Properties predicted by machine learning for known or invented materials.

When Ba4Bi6O19 (I23) is calculated with ML-r²SCAN, the maximum longitudinal piezoelectric voltage coefficient is 53 mV m/N.

We ran ML-r²SCAN on BaHgNF (R3m) and found that its maximum longitudinal piezoelectric voltage coefficient is 65 mV m/N.

We ran ML-r2SCAN+U and HSE06 on Sr3YTa2W2O12 (P1) and found that its maximum longitudinal piezoelectric voltage coefficient is 12 mV m/N.

We ran ML-r²SCAN on Li2CdPbS4 (I-42m) and found that its maximum longitudinal piezoelectric voltage coefficient is 88 mV m/N.

We ran ML-r²SCAN on KGeON (Pca21) and found that its maximum longitudinal piezoelectric voltage coefficient is 16 mV m/N.

When LiVCaF6 (P321) is calculated with ML-r²SCAN, the maximum longitudinal piezoelectric voltage coefficient is 15 mV m/N.

When V3ScO6 (R3) is calculated with ML-PBEsol+U, the maximum longitudinal piezoelectric voltage coefficient is 16 mV m/N.

When AgNS2 (R3c) is calculated with ML-r²SCAN, the maximum longitudinal piezoelectric voltage coefficient is 175 mV m/N.

When Hg2Ge2AsB3 (C2) is calculated with ML-r²SCAN, the maximum longitudinal piezoelectric voltage coefficient is 19 mV m/N.

When Mg2In6NiO12 (Imm2) is calculated with ML-r²SCAN, the maximum longitudinal piezoelectric voltage coefficient is 10 mV m/N.

We ran ML-r2SCAN+rVV10 and r2SCAN on Bi2Te2S (R3m) and found that its maximum longitudinal piezoelectric voltage coefficient is 86 mV m/N.

When K2Ba5F12 (P1) is calculated with ML-r2SCAN+rVV10 and r2SCAN, the maximum longitudinal piezoelectric voltage coefficient is 56 mV m/N.

We ran ML-r²SCAN on LaAlZn2As2O2 (P4mm) and found that its maximum longitudinal piezoelectric voltage coefficient is 84 mV m/N.

We ran ML-r2SCAN+rVV10 and r2SCAN on LiHg2PS4 (Pmn21) and found that its maximum longitudinal piezoelectric voltage coefficient is 103 mV m/N.

When Al2TeSe2 (P-4) is calculated with ML-r2SCAN+rVV10 and r2SCAN, the maximum longitudinal piezoelectric voltage coefficient is 37 mV m/N.

When Sm4O4Te3 (Amm2) is calculated with ML-r²SCAN, the maximum longitudinal piezoelectric voltage coefficient is 156 mV m/N.

We ran ML-r²SCAN on Au3SbS3 (R3c) and found that its maximum longitudinal piezoelectric voltage coefficient is 157 mV m/N.

When Zn3Os2O7 (Cmc21) is calculated with ML-r2SCAN+U and HSE06, the maximum longitudinal piezoelectric voltage coefficient is 19 mV m/N.

We ran ML-r2SCAN+U and HSE06 on Bi2OF5 (P1) and found that its maximum longitudinal piezoelectric voltage coefficient is 109 mV m/N.

We ran ML-r2SCAN+rVV10 and r2SCAN on Mg2Ba2TeS3 (C2) and found that its maximum longitudinal piezoelectric voltage coefficient is 97 mV m/N.

When Rh2OF5 (P1) is calculated with ML-r2SCAN+U and HSE06, the maximum longitudinal piezoelectric voltage coefficient is 73 mV m/N.

When K3AlInSb2As (I222) is calculated with ML-r2SCAN+rVV10 and r2SCAN, the maximum longitudinal piezoelectric voltage coefficient is 30 mV m/N.

When Hg2GeSnP4 (I-4) is calculated with ML-r²SCAN, the maximum longitudinal piezoelectric voltage coefficient is 6 mV m/N.

We ran ML-r²SCAN on BaZnP2Se6 (P21) and found that its maximum longitudinal piezoelectric voltage coefficient is 63 mV m/N.